Machine-learning estimates, not calculations

Within estimated HSE06, the S_C-Cu_i pair in 4H-SiC is found to have a neutral binding energy of 1.31 eV. I substituting for O paired with Lu substituting for Hf in polar orthorhombic HfO2 was studied in surrogate HSE06, where its binding energy (positive if they attract) (I_O(+1) + Lu_Hf(-1) → I_O–Lu_Hf(0)) equals 0.42 eV.